Machine-learning estimates for possibly hypothetical materials (not calculations).

## Au₅Zn₁₂Sc₇Hf₁₀ (P2/m)
ML-DFT (r2SCAN) results
plasma frequency: 2.2 eV

## Hg5Se4S (R3m)
ML-DFT (r2SCAN) results
plasma frequency: 0.4 eV

## AuCo (C2/m)
ML-DFT (r2SCAN) results
plasma frequency: 5.8 eV

## RuNi6Pt5 (Immm)
ML-DFT (r2SCAN) results
plasma frequency: 5.0 eV